compound  functional  remark  band offset CBM(second layer) − CBM(first layer) [eV]
junction between InAs0.3125P0.6875 and Al0.5625Ga0.4375As0.25Sb0.75, strained to InP (001)  ML-HSE06 + spin-orbit coupling  this method failed a lab check  0.8
junction between In0.625Al0.375As0.875Sb0.125 and In0.75Al0.25As0.8125P0.1875, strained to GaSb (001)  ML-HSE06 + spin-orbit coupling  this method failed a lab check  -0.1
junction between In0.9375Ga0.0625P and Si0.84375Ge0.15625, strained to Si (001)  ML-HSE06 + spin-orbit coupling  this method failed a lab check  -0.1
junction between Al0.75Ga0.25As0.25Sb0.75 and In0.1875Al0.75Ga0.0625As, strained to GaAs (001)  ML-HSE06 + spin-orbit coupling  this method failed a lab check  0.1
In0.125Al0.875As0.375P0.625/Si0.9375Ge0.0625 on Si(001)  ML-HSE06 + spin-orbit coupling  this method failed a lab check  -0.1
GaAs0.4375Sb0.5625/In0.25Al0.75Sb on GaSb(001)  ML-HSE06 + spin-orbit coupling  this method failed a lab check  0.9
junction between In0.0625Al0.75Ga0.1875N and Al0.0625Ga0.9375N, strained to Al0.5Ga0.5N (10−10)  ML-HSE06 + spin-orbit coupling  this method failed a lab check  -0.5
junction between In0.5Al0.5As0.3125Sb0.6875 and GaSb, strained to GaSb (110)  ML-HSE06 + spin-orbit coupling  this method failed a lab check  -0.1
junction between In0.3125Ga0.6875Sb and In0.375Al0.625As0.5Sb0.5, strained to In0.125Al0.875Sb (001)  ML-HSE06 + spin-orbit coupling  this method failed a lab check  0.3
junction between ZnSe0.3125Te0.6875 and InP, strained to InP (001)  ML-HSE06 + spin-orbit coupling  this method failed a lab check  -0.7
junction between In0.5Ga0.5As0.9375P0.0625 and ZnS0.3125Te0.6875, strained to AlAs0.9375Sb0.0625 (001)  ML-HSE06 + spin-orbit coupling  this method failed a lab check  0.8
junction between AlAs and In0.5Ga0.5As, strained to GaAs (001)  ML-HSE06 + spin-orbit coupling  this method failed a lab check  -0.5